According to ML-r2SCAN, a neutral Os-site vacancy (V_Os) in Ga5OsSc6 (Cmmm) (Os-rich) has an energy of formation of 1.74 eV.
At the ML-r²SCAN+rVV10 level, the (111) surface of Ga6Sb4P7 (Cmm2) shows a surface energy γ of 0.75 J/m^2.